ML estimates for known or invented materials:

| Formula | Functional | Grain boundary segregation free energy [eV] |
|---|---|---|
| S in Pt at 650 K | ML-r²SCAN | -1.19 |